Approximate values from a learned model

We ran ML-r2SCAN meta-GGA on melt-quenched amorphous 64.9SiO2–19.6B2O3–15.5Al2O3 (mol%) (remark: a learned potential made the glass) and found that its ε_s is 4.26.
When melt-quenched amorphous As6Se64Te30 is calculated with ML-r2SCAN meta-GGA (remark: a learned potential made the glass), the ε_s is 17.8.
We ran ML-r2SCAN meta-GGA on melt-quenched amorphous 65.8ZrO2–20.1Ga2O3–14.1Ta2O5 (mol%) (remark: a learned potential made the glass) and found that its ε_s is 18.8.
When melt-quenched amorphous 38ZrO2–37CaO–25WO3 (mol%) is calculated with ML-r2SCAN meta-GGA (remark: a learned potential made the glass), the ε_s is 15.8.
We ran ML-r2SCAN meta-GGA on amorphous Sb42Ag18Se40 (remark: a learned potential made the glass) and found that its ε_s is 31.5.
We ran ML-r2SCAN meta-GGA on amorphous Hf54La30Bi16 oxide (remark: a learned potential made the glass) and found that its ε_s is 22.5.
We ran ML-r2SCAN meta-GGA on melt-quenched amorphous 81HfO2–10SiO2–9TiO2 (mol%) (remark: a learned potential made the glass) and found that its ε_s is 17.6.
We ran ML-r2SCAN meta-GGA on melt-quenched amorphous 81MgO–19HfO2 (mol%) (remark: a learned potential made the glass) and found that its ε_s is 12.5.
We ran ML-r2SCAN meta-GGA on amorphous Ta41Si39La20 oxide (remark: a learned potential made the glass) and found that its ε_s is 12.3.
When melt-quenched amorphous Ti33S39Te28 is calculated with ML-r2SCAN meta-GGA (remark: a learned potential made the glass), the ε_s is 26.7.
We ran ML-r2SCAN meta-GGA on melt-quenched amorphous 74.2HfO2–16.4Sc2O3–9.4Al2O3 (mol%) (remark: a learned potential made the glass) and found that its ε_s is 18.1.
We ran ML-r2SCAN meta-GGA on melt-quenched amorphous 80.2TeO2–14.4La2O3–5.4Ga2O3 (mol%) (remark: a learned potential made the glass) and found that its ε_s is 18.1.